InₓGa₁₋ₓAs (x = 0.6875)/AlAs₁₋ₓSbₓ (x = 0.4375) heterojunction, strained to GaSb (110) by ML-HSE06+SOC (remark: this method failed a lab check) -> conduction band offset E_c(AlAs₀.₅₆₂₅Sb₀.₄₃₇₅) − E_c(In₀.₆₈₇₅Ga₀.₃₁₂₅As) 1.20 eV
RuGa on 3C-SiC(100) by ML-r²SCAN with HSE06 band edges (remark: this method failed a lab check) -> electron Schottky barrier 0.75 eV
Hf₀.₈₅Ti₀.₁₁Sr₀.₀₄O₁.₉₆ glass by ML-r²SCAN with HSE06's shift (remark: a learned potential made the glass; this method failed a lab check) -> predicted Tauc gap 4.43 eV
Cmcm NaAlF4(010) on R-3m KDyS2(10-14) by ML-r²SCAN+rVV10 (remark: this method failed a lab check) -> work of separation 0.39 J/m²